Estimates for ideal, clean interfaces

With surrogate r2SCAN+rVV10, we obtain for YNi2 (110) [Fd-3m] on Ti2O (10-10) [P-3m1] a work of separation W_sep of 4.15 J/m^2. Calculations on HoNiSb (110) [F-43m] on Rb2Te (110) [Fm-3m] with surrogate r2SCAN+rVV10 yield a work of separation W_sep of 0.84 J/m^2. Calculations on FeP2 (101) [Pnnm] on Ba2SnO4 (001) [I4/mmm] with surrogate r2SCAN+rVV10 yield a work of separation W_sep of 0.92 J/m^2. Calculations on I41/a CaWO4(101) on Cmcm KCuO2(110) with surrogate r2SCAN+rVV10 yield a work of separation W_sep of 0.89 J/m^2. With surrogate r2SCAN+rVV10, we obtain for Ni3C (01-12) [R-3c] on NaI (110) [Fm-3m] (remark: this method failed a lab check: work of separation) a work of separation W_sep of 0.98 J/m^2. With surrogate r2SCAN+rVV10, we obtain for TmAu (111) [Pm-3m] on TaN (11-20) [P-6m2] a work of separation W_sep of 3.17 J/m^2. With surrogate r2SCAN+rVV10, we obtain for YSi2 (001) [I41/amd] on Pt (111) [Fm-3m] a work of separation W_sep of 4.41 J/m^2. Calculations on SiO2 (101) [P43212] on LaOS (110) [Cmce] with surrogate r2SCAN+rVV10 yield a work of separation W_sep of 1.92 J/m^2. Calculations on VB2 (10-11) [P6/mmm] on MgSe (100) [Fm-3m] with surrogate r2SCAN+rVV10 (remark: this method failed a lab check: work of separation) yield a work of separation W_sep of 0.8 J/m^2. Calculations on Ag (110) [Fm-3m] on Al2O3 (100) [C2/m] with surrogate r2SCAN+rVV10 (remark: this method failed a lab check: work of separation) yield a work of separation W_sep of 0.58 J/m^2. With surrogate r2SCAN+rVV10, we obtain for CuGaSe2 (101) [I-42d] on BeS (110) [F-43m] a work of separation W_sep of 0.2 J/m^2. Calculations on Ni3Sn4 (20-1) [C2/m] on PtSn (10-11) [P63/mmc] with surrogate r2SCAN+rVV10 yield a work of separation W_sep of 2.33 J/m^2. Calculations on Mo3Te4 (10-11) [R-3] on Ba3V2O8 (0001) [R-3m] with surrogate r2SCAN+rVV10 (remark: this method failed a lab check: work of separation) yield a work of separation W_sep of 0.35 J/m^2. With surrogate r2SCAN+rVV10, we obtain for CuPN2 (101) [I-42d] on NaI (100) [Fm-3m] a work of separation W_sep of 0.94 J/m^2. Calculations on LaRu2 (111) [Fd-3m] on ScNi2 (111) [Fd-3m] with surrogate r2SCAN+rVV10 yield a work of separation W_sep of 3.43 J/m^2. With surrogate r2SCAN+rVV10, we obtain for Nb3Si2 (100) [P4/mbm] on Li (110) [Im-3m] a work of separation W_sep of 2.16 J/m^2. With surrogate r2SCAN+rVV10, we obtain for HfH2 (101) [I4/mmm] on BaSi2O5 (100) [Pnma] (remark: this method failed a lab check: work of separation) a work of separation W_sep of 0.34 J/m^2. Calculations on P42/mnm IrO2(101) on Fm-3m YSe(100) with surrogate r2SCAN+rVV10 yield a work of separation W_sep of 3.35 J/m^2. With surrogate r2SCAN+rVV10, we obtain for P63/mmc Ti3AlC2(0001) on I-42d CuAlSe2(110) (remark: this method failed a lab check: work of separation) a work of separation W_sep of 2.66 J/m^2. With surrogate r2SCAN+rVV10, we obtain for NiGe (101) [Pnma] on RbLaS2 (10-14) [R-3m] (remark: this method failed a lab check: work of separation) a work of separation W_sep of 0.93 J/m^2. Calculations on Fm-3m AgBr(110) on Fd-3m Ge(100) with surrogate r2SCAN+rVV10 yield a work of separation W_sep of 1.16 J/m^2. Calculations on Pd (111) on top of NaCl (001) with surrogate r2SCAN+rVV10 (remark: this method failed a lab check: a work of adhesion's change between two substrates) yield a work of separation W_sep of 0.59 J/m^2. Calculations on Mo (111) [Im-3m] on Y2BiO2 (101) [I4/mmm] with surrogate r2SCAN+rVV10 yield a work of separation W_sep of 2.1 J/m^2. Calculations on Ta2GaC (0001) [P63/mmc] on HoMg (100) [Pm-3m] with surrogate r2SCAN+rVV10 yield a work of separation W_sep of 3.22 J/m^2.